Please note that all values here are machine-learned estimates of the indicated method's results, not actual calculations or measurements. Some random noise has been added.

Checked the estimated r2SCAN+rVV10 impurity-modified work of separation for Sb(0001)/Zr-ended aluminium diboride-type ZrB2(0001) with B at an areal density of 11.5 nm^-2 between film and substrate (remark: this method has passed no lab check, and failed one on pairs that react) and got 1.40 J/m².
As for the Ce(001)/TaSi2(10-11) (C40 structure) junction incorporating C impurities at 9.9e14 cm⁻² (remark: not checked against measurements), the relaxed work of adhesion with estimated r2SCAN comes out at 2.27 J/m2.
What does estimated r2SCAN give for the interfacial work of separation (both surfaces relaxed, impurity retained by the one that binds it more strongly) of the Sn(100)/ζ-Fe2N-type W2C(111) interface after the addition of S impurities at 3.1e14 cm⁻² (remark: not checked against measurements)? 0.9 J/m².
This section concerns the Sr(111)/ζ-Fe2N-type V2C(111) junction incorporating 1.88 ML of B (remark: not checked against measurements), whose relaxed separation work (lower of the values for leaving the impurity on the film or on the substrate) in estimated r2SCAN is 2.34 J/m2.
The predicted interface segregation energy (lowest-energy interface site minus semiconductor bulk site) for the Sn_Si substitutional defect where Rh2Sn (relaxed from COD 1522864) meets Si(111) (remark: an idealized interface), using estimated r2SCAN, is -0.13 eV.
We consider a defect pair in zinc-blende GaP with Te occupying one P site next to the Hf_Ga substitutional defect, for which the estimated HSE06 binding energy (separated minus paired, all defects neutral) is 0.5 eV.
Going by estimated HSE06, the defect-defect binding energy for Sb occupying one Zn site directly beside one Sb atom in place of a host Zn atom in ZnTe (remark: all defects neutral) should be 0.88 eV.
Based on estimated r2SCAN, the relaxed separation work for polar orthorhombic hafnia-type ZrO2(100) coated with Al(001), with 12.6 atoms/nm² of Cl at the boundary (remark: not checked against measurements) is estimated at 0.6 J/m2.
